Task: estimate the ML-r2SCAN result for the (001) surface of LaPtZr2 (C2/m).
Answer: work function 2.80 eV

Task: estimate the ML-r2SCAN result for a (10-14)-oriented rhombohedral Mo3Cu7Nb8 surface (R-3m, no. 166).
Answer: work function 3.97 eV